formula & space group & functional & predicted energy gap [eV] \\
\hline
CaFeGeF & P4/nmm & ML-r2SCAN & 0.0 \\